Machine-learning estimates, not calculations

compound  system  theory  migration barrier [eV]
monoclinic hafnium dioxide  beryllium–vacancy pair moving on the hafnium sublattice, q = -6  ML-HSE06 hybrid DFT  1.95